Machine-learning estimates, not calculations

When a titanium aluminide (110) (P4/mmm)/vanadium(110) (Im3̄m) stack is calculated with ML-estimated r2SCAN+rVV10, the work of separation is 3.99 J/m².
When a niobium carbide (100) (Fm3̄m)/potassium bromide (100) (Fm3̄m) stack is calculated with ML-estimated r2SCAN+rVV10 (remark: this method failed a lab check: work of separation), the work of separation is 0.43 J/m².
We ran ML-estimated r2SCAN+rVV10 on a titanium disilicide (001) (Fddd)/copper(110) (Fm3̄m) stack and found that its work of separation is 3.13 J/m².
When a NdCd(110) (Pm3̄m)/dimolybdenum boride (001) (I4/mcm) stack is calculated with ML-estimated r2SCAN+rVV10, the work of separation is 3.11 J/m².
When a samarium(0001) (P6₃/mmc)/CoSn(202̄1) (P6/mmm) stack is calculated with ML-estimated r2SCAN+rVV10, the work of separation is 2.91 J/m².
When a CoPt(001) (P4/mmm)/alumina(0001) (R3̄c) stack is calculated with ML-estimated r2SCAN+rVV10 (remark: this method failed a lab check: work of separation), the work of separation is 1.35 J/m².
We ran ML-estimated r2SCAN+rVV10 on P63mc ZnO(0001)A on P-3m1 AgScSe2(10-10) and found that its work of separation is 1.22 J/m².
When the Y-terminated yttrium diboride (0001)/chromium(110) interface is calculated with ML-estimated r2SCAN+rVV10 (remark: this method has passed no lab check, and failed one on pairs that react), the work of separation is 3.05 J/m².